1. Cu3Sn14Pt6Pb6 (P-6): ML-r2SCAN meta-GGA (remark: without LO-TO splitting) highest-frequency Γ mode without LO–TO splitting 182 cm⁻¹
2. ZnNi2Pd3F12 (Cm): ML-r2SCAN+rVV10 (remark: without LO-TO splitting) highest-frequency Γ mode without LO–TO splitting 550 cm⁻¹
3. YCrNbO7 (P-1): ML-r2SCAN meta-GGA (remark: without LO-TO splitting) highest-frequency Γ mode without LO–TO splitting 1008 cm⁻¹
4. Ca6As3NO12 (P21/c): ML-r2SCAN meta-GGA (remark: without LO-TO splitting) highest-frequency Γ mode without LO–TO splitting 888 cm⁻¹
5. Mn4CuAg7Te16Se4 (I-42m): ML-r2SCAN+rVV10 (remark: without LO-TO splitting) highest-frequency Γ mode without LO–TO splitting 224 cm⁻¹
6. YThTaO6 (Pna21): ML-HSE06 hybrid DFT (remark: without LO-TO splitting) highest-frequency Γ mode without LO–TO splitting 810 cm⁻¹
7. SnFe3Nb8O24 (P2): ML-r2SCAN+U (remark: without LO-TO splitting) highest-frequency Γ mode without LO–TO splitting 861 cm⁻¹
8. BiZnIn2O6 (R3): ML-r2SCANh (remark: without LO-TO splitting) highest-frequency Γ mode without LO–TO splitting 576 cm⁻¹
9. CaAcScZrO6 (Pna21): ML-r2SCAN meta-GGA (remark: without LO-TO splitting) highest-frequency Γ mode without LO–TO splitting 741 cm⁻¹
10. ordered BeSe0.5S0.5 (P3m1): ML-r2SCAN meta-GGA (remark: without LO-TO splitting) highest-frequency Γ mode without LO–TO splitting 632 cm⁻¹
11. HgGaAlGeAs4 (I-4): ML-r2SCAN meta-GGA (remark: without LO-TO splitting) highest-frequency Γ mode without LO–TO splitting 339 cm⁻¹
12. Gd2Te2MoO12 (P212121): ML-HSE06 hybrid DFT (remark: without LO-TO splitting) highest-frequency Γ mode without LO–TO splitting 933 cm⁻¹